Surrogate-model predictions

When ErAs(100) [Fm$\bar{3}$m]/Sr(10$\bar{1}$1) [P6$_{3}$/mmc] is calculated with ML-estimated r2SCAN+rVV10, the ideal work of separation is 1.16 J/m2.

When SrTe(100) [Fm$\bar{3}$m]/Gd$_{3}$NbO$_{7}$(010) [Cmcm] is calculated with ML-estimated r2SCAN+rVV10, the ideal work of separation is 0.57 J/m2.

When Fm-3m TaN(100) on I4/mmm MoSi2(001) is calculated with ML-estimated r2SCAN+rVV10, the ideal work of separation is 3.39 J/m2.

We ran ML-estimated r2SCAN+rVV10 on YI$_{3}$(0001) [R$\bar{3}$]/Ar(111) [Fm$\bar{3}$m] and found that its ideal work of separation is 0.13 J/m2.

We ran ML-estimated r2SCAN+rVV10 on BaSe(100) [Fm$\bar{3}$m]/ZrSiO$_{4}$(110) [I4$_{1}$/amd] and found that its ideal work of separation is 0.38 J/m2.

When P4/mmm TiAl(101) on Fm-3m Co(110) is calculated with ML-estimated r2SCAN+rVV10, the ideal work of separation is 4.68 J/m2.

We ran ML-estimated r2SCAN+rVV10 on LaZn$_{5}$(11$\bar{2}$1) [P6/mmm]/NbGe$_{2}$(10$\bar{1}$0) [P6$_{2}$22] and found that its ideal work of separation is 2.55 J/m2.

We ran ML-estimated r2SCAN+rVV10 on P63/mmc LiO(11-20) on Pm-3m SrTiO3(110) and found that its ideal work of separation is 1.71 J/m2.

When P42/mnm CrO2(110) on P42/mnm MgF2(101) is calculated with ML-estimated r2SCAN+rVV10 (remark: this method failed a lab check: work of separation), the ideal work of separation is 0.87 J/m2.

We ran ML-estimated r2SCAN+rVV10 on P-3m1 ZrTe2(0001) on R-3m CaCN2(01-12) (remark: this method failed a lab check: work of separation) and found that its ideal work of separation is 0.28 J/m2.

We ran ML-estimated r2SCAN+rVV10 on Ba$_{3}$V$_{2}$O$_{8}$(0001) [R$\bar{3}$m]/Nb$_{2}$O$_{5}$(100) [C2/c] and found that its ideal work of separation is 0.43 J/m2.

We ran ML-estimated r2SCAN+rVV10 on HfS$_{2}$(0001) [P$\bar{3}$m1]/K$_{2}$Te(111) [Fm$\bar{3}$m] and found that its ideal work of separation is 0.24 J/m2.

When TiPtGe(110) [F$\bar{4}$3m]/BaSnO$_{3}$(100) [Pm$\bar{3}$m] is calculated with ML-estimated r2SCAN+rVV10, the ideal work of separation is 2.66 J/m2.

When P4/nmm TmOI(001) on Ibam SiS2(110) is calculated with ML-estimated r2SCAN+rVV10, the ideal work of separation is 0.17 J/m2.

We ran ML-estimated r2SCAN+rVV10 on ScSi(001) [Cmcm]/Au(100) [Fm$\bar{3}$m] and found that its ideal work of separation is 2.85 J/m2.

We ran ML-estimated r2SCAN+rVV10 on P6/mmm YCu5(0001) on Fm-3m Na2Te(111) (remark: this method failed a lab check: work of separation) and found that its ideal work of separation is 0.95 J/m2.

When Zr(0001) on HfSi(111) (FeB structure) is calculated with ML-estimated r2SCAN+rVV10 (remark: this method has passed no lab check, and failed one on pairs that react), the ideal work of separation is 3.56 J/m2.

When Ga$_{2}$Se$_{3}$(010) [Cc]/GeSe(001) [Pnma] is calculated with ML-estimated r2SCAN+rVV10, the ideal work of separation is 0.43 J/m2.

When Pt(001) on GeO2(110) (rutile structure) is calculated with ML-estimated r2SCAN+rVV10 (remark: this method failed a lab check: a work of adhesion's change between two substrates), the ideal work of separation is 1.13 J/m2.

When Ba$_{2}$NF(01$\bar{1}$2) [R$\bar{3}$m]/As$_{2}$Te$_{3}$(100) [C2/m] is calculated with ML-estimated r2SCAN+rVV10, the ideal work of separation is 0.83 J/m2.

When P6/mmm AlB2(0001) on I4/mmm TiAl3(112) is calculated with ML-estimated r2SCAN+rVV10, the ideal work of separation is 3.35 J/m2.

When Pm-3m ErMg(111) on P63/mmc WB2(0001) is calculated with ML-estimated r2SCAN+rVV10, the ideal work of separation is 4.3 J/m2.

We ran ML-estimated r2SCAN+rVV10 on a Ba(110)/tugarinovite-type MoO$_{2}$($\bar{1}$01) stack (remark: this method has passed no lab check, and failed one on pairs that react) and found that its ideal work of separation is 2.21 J/m2.

We ran ML-estimated r2SCAN+rVV10 on HoMg(100) [Pm$\bar{3}$m]/Cu$_{3}$Au(100) [Pm$\bar{3}$m] and found that its ideal work of separation is 3.19 J/m2.

When Ag(110) [Fm$\bar{3}$m]/Sr$_{3}$Ti$_{2}$O$_{7}$(001) [I4/mmm] is calculated with ML-estimated r2SCAN+rVV10 (remark: this method failed a lab check: work of separation), the ideal work of separation is 0.76 J/m2.

When Tb$_{2}$O$_{2}$Te(103) [I4/mmm]/ZnSe(110) [F$\bar{4}$3m] is calculated with ML-estimated r2SCAN+rVV10, the ideal work of separation is 0.63 J/m2.

When P63/mmc V2AlC(0001) on P41212 SiO2(101) is calculated with ML-estimated r2SCAN+rVV10 (remark: this method failed a lab check: work of separation), the ideal work of separation is 3.24 J/m2.

We ran ML-estimated r2SCAN+rVV10 on Cs$_{2}$GeF$_{6}$(110) [Fm$\bar{3}$m]/K$_{2}$Se(110) [Fm$\bar{3}$m] and found that its ideal work of separation is 0.24 J/m2.

We ran ML-estimated r2SCAN+rVV10 on C2/m Ni3Sn4(20-1) on Im-3m V(100) and found that its ideal work of separation is 3.62 J/m2.

When ZrB$_{12}$(100) [Fm$\bar{3}$m]/Nb$_{2}$Se$_{3}$(10$\bar{1}$) [P2$_{1}$/m] is calculated with ML-estimated r2SCAN+rVV10, the ideal work of separation is 0.94 J/m2.

When KF(100) [Fm$\bar{3}$m]/LiRhO$_{2}$(10$\bar{1}$4) [R$\bar{3}$m] is calculated with ML-estimated r2SCAN+rVV10, the ideal work of separation is 0.58 J/m2.

When a Re(0001)/B-type pentoxide-type Ta$_{2}$O$_{5}$(111) stack is calculated with ML-estimated r2SCAN+rVV10 (remark: this method failed a lab check: a work of adhesion's change between two substrates), the ideal work of separation is 1.4 J/m2.